1. LiBaMgSiP3 (C2/m): ML-HSE estimated energy band gap 1.45 eV
2. orthorhombic AlAgS$_{2}$ (Pnma, No. 62), (001) face: an ML model of the study of adsorption in HSE06 (starting from r²SCAN's structures) HSE06 ΔE$_{ads}$(O) 2.05 eV
3. orthorhombic RbO$_{4}$ (Cmce, No. 64): ML-HSE estimated energy band gap 1.57 eV
4. Sr$_{0.5}$Pb$_{0.5}$Sn$_{0.75}$Ti$_{0.25}$O$_{3}$–BaHf$_{0.25}$Sn$_{0.75}$O$_{3}$ heterointerface, pseudomorphic on PbHf$_{0.25}$Ti$_{0.75}$O$_{3}$(001): an ML model of a dielectric-dependent hybrid + SOC (remark: this method failed a lab check) VBO (Sr$_{0.5}$Pb$_{0.5}$Sn$_{0.75}$Ti$_{0.25}$O$_{3}$ − BaHf$_{0.25}$Sn$_{0.75}$O$_{3}$) 1.27 eV
5. tetragonal Rh$_{3}$SnNiFe$_{6}$Sr (I4/mmm, No. 139), (112) face: ML-RPBE S adsorption energy (RPBE) -2.20 eV
6. MgSn6Ge7Te14 (R3): ML-r²SCAN+rVV10 estimated energy band gap 0.45 eV
7. monoclinic Mo$_{2}$ZnO$_{5}$ (P2$_{1}$/c, No. 14), (100) face: ML-r²SCAN+rVV10 work function Φ 4.33 eV
8. tetragonal Mo$_{2}$WV (P4/mmm, No. 123): ML-r²SCAN modulus of elasticity in shear 116 GPa
9. monoclinic NbRhF$_{8}$ (P2$_{1}$/c, No. 14), (011) face, from the bulk band edges: ML-r²SCAN+rVV10 valence band maximum below the vacuum level 8.57 eV
10. Cu2InAlSeS3 (P1): ML-HSE06 with spin-orbit coupling estimated energy band gap 1.92 eV
11. Al3Mn on amorphous HfO2: ML-r²SCAN (remark: a learned potential made the glass) work of separation W$_{sep}$ without relaxation 1.79 J m⁻²
12. orthorhombic Sn$_{2}$HfSe$_{4}$ (Pnma, No. 62), (101) face: ML-r²SCAN+rVV10 E$_{surf}$ 0.29 J m⁻²